Estimates for ideal, clean interfaces

Formula  Method  Remark  Result
film of Mo$_3$Al$_2$C(110) (P4$_1$32) on W$_5$Si$_3$(110) (I4/mcm)  ML-r²SCAN+rVV10  -  ideal work of separation (W$_{sep}$) 4.61 J m-2
film of WC(10$\bar{1}$0) (P$\bar{6}$m2) on CaAl$_4$O$_7$(100) (C2/c)  ML-r²SCAN+rVV10  this method failed a lab check: work of separation  ideal work of separation (W$_{sep}$) 0.98 J m-2
film of PtSb(10$\bar{1}$0) (P6$_3$/mmc) on InGaAs$_2$(001) (P$\bar{4}$m2) [zincblende (100)]  ML-r²SCAN+rVV10  this method failed a lab check: work of separation  ideal work of separation (W$_{sep}$) 0.68 J m-2
film of NbB$_2$(10$\bar{1}$1) (P6/mmm) on FeCo(110) (Pm$\bar{3}$m)  ML-r²SCAN+rVV10  -  ideal work of separation (W$_{sep}$) 4.01 J m-2
Re(0001) coating on WB(110)  ML-r²SCAN+rVV10  this method has passed no lab check, and failed one on pairs that react  separation work 4.53 J m-2
CuPd(110) coating on Nb$_2$O$_5$(100)  ML-r²SCAN+rVV10  this method failed a lab check: a work of adhesion's change between two substrates  separation work 1.08 J m-2
film of Au(110) (Fm$\bar{3}$m) on CuAu$_3$(110) (Pm$\bar{3}$m)  ML-r²SCAN+rVV10  -  ideal work of separation (W$_{sep}$) 2.97 J m-2
Be(0001) on SrMoO4(001) (scheelite structure)  ML-r²SCAN+rVV10  this method failed a lab check: a work of adhesion's change between two substrates  separation work 0.46 J m-2